Machine-learning estimates for materials that may not exist (not first-principles results):

crystal	symmetry	case	functional	remark	result
MnGa3Co2Sn3	P6322, no. 182	-	ML-DFT-r2SCAN	-	predicted band gap 0.00 eV
Lu3Cr3Cu9O16F4	C2	-	ML-DFT-r2SCAN	-	low-frequency dielectric constant 11.5
Gd2Si2O7 (gadolinium pyrosilicate)	Fd-3m, no. 227	-	ML-DFT-HSE06	-	predicted band gap 5.92 eV
amorphous S52As19Sb17Ga12	-	-	an ML model of a learned potential	-	volumetric mass density 3.83 g cm⁻³
Ho2S3 (holmium sesquisulfide)	P1, no. 1	S vacancy migration, ion charge: -2, path: the easiest	ML-r²SCAN+rVV10 on a learned potential's paths	-	migration energy 1.46 eV
CsCdBr3	P63/mmc	-	ML-r²SCAN+U+rVV10	-	conduction-band effective mass 0.36 m_e
Pnma ThS2(100) covered by I4/mmm Gd2BiO2(001)	-	-	ML-r²SCAN+rVV10 with HSE06 band edges	this method failed a lab check; 4f levels left out	Schottky barrier height for electrons -0.23 eV
In(101) deposited on Al2O3(01−12) (corundum structure)	-	-	ML-r²SCAN+rVV10	this method failed a lab check	ideal work of separation (W_sep) 0.62 J/m2
Rb2SnTe4	P21/c	(10-2) surface	ML-r²SCAN+rVV10	-	surface energy σ 0.22 J/m2
Cmcm DyCl3(021)/Pm-3m BaSnO3(110) heterojunction	-	-	ML-r²SCAN+rVV10 with HSE06 band edges	4f levels left out	band offset VBM(DyCl3) − VBM(BaSnO3) 0.33 eV
SiO2/HfO2 (amorphous, oxide dipole layer with Ra/Yb = 50/50)	-	-	ML-DFT-r2SCAN	a learned potential made the glass; this method failed a lab check; the HfO2 is largely crystalline	Vth change -0.773 V
BaGe0.25Ti0.75O3–CaSnO3 heterointerface, coherently strained to (001)-oriented NdScO3	-	-	an ML model of a dielectric-dependent hybrid + spin-orbit coupling	this method failed a lab check	band offset CBM(CaSnO3) − CBM(BaTi0.75Ge0.25O3) 0.51 eV